Estimates for ideal, clean interfaces

Ni(001) coating on cubic perovskite-type KTaO3(110) by ML-estimated r²SCAN+rVV10 (remark: this method failed a lab check: a work of adhesion's change between two substrates) => work of separation 1.3 J/m²
ZrW2(100) (Fd-3m) with a MnPd(001) (P4/mmm) overlayer by ML-estimated r²SCAN+rVV10 => work of separation 4.5 J/m²
CaMoO4(101) (I41/a) with a MnTe(10-12) (P63/mmc) overlayer by ML-estimated r²SCAN+rVV10 => work of separation 0.6 J/m²
Nb(110) coating on B-type pentoxide-type Ta2O5(110) by ML-estimated r²SCAN+rVV10 (remark: this method failed a lab check: a work of adhesion's change between two substrates) => work of separation 2 J/m²
CaSnO3(001) (Pnma) with a Zr5Al3C(10-10) (P63/mcm) overlayer by ML-estimated r²SCAN+rVV10 (remark: this method failed a lab check: work of separation) => work of separation 3.7 J/m²
Im-3m Mo(110) on P21/m TaS3(10-2) by ML-estimated r²SCAN+rVV10 => work of separation 2.5 J/m²
AlGaN2(010) (Pmc21) [wurtzite (10-10)] with a MgPdF6(01-12) (R-3) overlayer by ML-estimated r²SCAN+rVV10 => work of separation 1.2 J/m²
Pm-3m NbIr3(100) on Cmc21 MoP2(111) by ML-estimated r²SCAN+rVV10 => work of separation 4.3 J/m²